Estimated by a model fitted to DFT

Re(0001) on MgB2(10−11) (aluminium diboride structure); surrogate r2SCAN+rVV10 (remark: this method has passed no lab check, and failed one on pairs that react); work of separation 4.13 J/m²
film of cubic BaO(100) on tetragonal LiOH(001); surrogate r2SCAN+rVV10; work of separation 0.68 J/m²
film of β′-NbRu(110) on C15 YPt₂(111); surrogate r2SCAN+rVV10; work of separation 4.18 J/m²
film of tetragonal TiAl(101) on TaN(101̄0) (P6̄2m); surrogate r2SCAN+rVV10; work of separation 4.04 J/m²
film of NaTl-type LiGa(100) on fcc Co(111); surrogate r2SCAN+rVV10; work of separation 2.54 J/m²
film of hexagonal Co(101̄0) on cubic KCl(110); surrogate r2SCAN+rVV10 (remark: this method failed a lab check: work of separation); work of separation 0.58 J/m²
film of hexagonal Sr(0001) on tetragonal MnPd(110); surrogate r2SCAN+rVV10; work of separation 2.07 J/m²
film of cubic Nb₃Al₂C(100) on tetragonal Pd₄Se(001); surrogate r2SCAN+rVV10; work of separation 4.7 J/m²
film of β-Ta₂N(101̄0) on hexagonal NbB₂(112̄0); surrogate r2SCAN+rVV10; work of separation 4.2 J/m²
film of cubic Ir(110) on δ-NbN(100); surrogate r2SCAN+rVV10; work of separation 3.86 J/m²
film of monoclinic Nb₆C₅(021) on bcc Mo(110); surrogate r2SCAN+rVV10; work of separation 3.86 J/m²
film of cubic CdSe(100) on tetragonal Sr₂ZnN₂(001); surrogate r2SCAN+rVV10; work of separation 0.84 J/m²